Approximate values from a learned model for materials that may not exist

- amorphous Si0.8Nd0.2O1.9 on GaAs: ML-r2SCAN with hybrid band edges (remark: a learned potential made the glass; this method failed a lab check; 4f levels left out) CBO (insulator relative to the semiconductor) 3.3 eV
- La5Gd3O13 (P63/m), (10-10) surface: ML-DFT-r2SCAN E_surf 0.9 J/m2
- AsRhS2 (P1, #1): ML-r2SCAN+rVV10 modulus of rigidity 55 GPa
- Hf2Si on InP(001): ML-r2SCAN with HSE06 band edges (remark: this method failed a lab check) Ec − EF at the interface 0.4 eV
- MnPd4Au2 (P1), neutral Pd vacancy, Pd-rich: ML-DFT-r2SCAN formation energy 0.9 eV
- MnCuO (Pn-3m, #224): ML-DFT-r2SCAN enthalpy of formation -1.0 eV/atom
- ScAlIn (R-3, #148): ML-DFT-r2SCAN modulus of rigidity 43 GPa
- amorphous Mg59Sb41 oxynitride with 36% N: an ML model of a learned potential density ρ 4.2 g/cc